1. CdZnTe2(001) [zincblende (100)] on top of LuPO4(100): ML-r2SCAN+rVV10 (remark: this method failed a lab check) work per unit area to separate the interface into two free surfaces 0.4 J m⁻²
2. Pnma Tl2BeF4(001) on Pbam PbZrO3(100): ML-r2SCAN+rVV10 (remark: this method failed a lab check) work per unit area to separate the interface into two free surfaces 0.7 J m⁻²